Estimated by a model fitted to DFT

## P-6m2 WN(10-10) on a P63/mmc Ru2B3(10-12) substrate
estimated r2SCAN+rVV10 results
interfacial work of separation: 2.5 J/m²

## Fm-3m Cu(110) on a P-3m1 CaI2(0001) substrate
estimated r2SCAN+rVV10 results
remark: this method failed a lab check: work of separation
interfacial work of separation: 0.4 J/m²

## Fm-3m LaMg3(111) on an I4/mcm W2B(101) substrate
estimated r2SCAN+rVV10 results
interfacial work of separation: 3.1 J/m²

## Na(110)/CaWO4(112) interface
estimated r2SCAN+rVV10 results
remark: this method failed a lab check: a work of adhesion's change between two substrates
interfacial work of separation: 0.7 J/m²

## P3m1 CuScS2(11-20) on a R-3m LaCuO2(01-12) substrate
estimated r2SCAN+rVV10 results
interfacial work of separation: 1.2 J/m²

## Fd-3m YRh2(110) on a Cmcm YGe(010) substrate
estimated r2SCAN+rVV10 results
interfacial work of separation: 3.2 J/m²

## I4/mmm Ba2ZrO4(001) on a Fm-3m BaO(100) substrate
estimated r2SCAN+rVV10 results
interfacial work of separation: 0.5 J/m²

## Pm-3m HoRh(100) on P63/mmc Sr(10-11)
estimated r2SCAN+rVV10 results
interfacial work of separation: 2.3 J/m²